Estimates, from a fitted model

For each compound: ML-estimated Debye temperature [K]; ML-estimated Hill shear modulus [GPa]; ML-estimated thermal conductivity κ [W/m·K]; ML-estimated temperature of fusion [kelvin]
Sr0.9Ge0.1Se0.7Te0.3 | 235, 26.0, 1.26, 1728
Ti0.08Nb0.92Sn2 | 265, 53, 6.0, 1419
FeGe2Pd2 | 267, 44.9, 11.1, 1123
Ni3Sn14 | 227, 29.2, 29.5, 691
Sr2Mn3(PO)2 | 309, 48.4, 2.89, 1614
TaSe1.71Te0.29 | 184, 26.9, 3.91, 1562
Mn3IrP | 383, 81, 7.8, 1544
tungsten trifluoride | 239, 21.5, 3.45, 978
Li0.3VS1.94O0.06 | 357, 31.2, 1.74, 1315
Ta5Al3 | 323, 93, 15.3, 2226
chromium dinitride | 1003, 255, 56, 1895
ZrTi0.187N0.748 | 475, 106, 18.9, 2531
CsVO2(WO3) | 276, 30.1, 2.15, 1550
MnFeNiAgPd [#225] | 282, 49.7, 26.0, 1284
BaAlRh | 180, 18.4, 9.0, 1196
Fe0.88V0.12 | 450, 82, 19.6, 1560
InMgTe2ClO6 | 272, 24.3, 1.44, 1143
YbMnCu4 | 277, 42.6, 28.2, 1176
W5SiO1.94S0.06 | 310, 113, 10.7, 2292
YCoPO | 426, 68, 9.5, 1846
CaGe2(BO4)2 | 563, 58, 3.71, 1479
GdCu0.37In1.63 | 228, 36.1, 13.4, 1346
LaTi2Se2 | 282, 38.7, 3.72, 1948
Sr8Ga17.42Si27Ge1.58 | 360, 39.5, 9.5, 1014
LaTaSe4 | 197, 23.1, 0.86, 1608
CeIn4Sm2 | 197, 30.5, 5.4, 1461
NiGeIr | 281, 66, 4.95, 1397
Ga2Fe [#70] | 407, 64, 3.47, 1074
CeOsB2 | 345, 90, 6.9, 2106
Sn4Rh | 247, 38.1, 16.7, 968
Sr5Zr3Ir2O15 | 416, 58, 2.87, 2271
As2BaBe2 | 348, 44.1, 4.21, 1829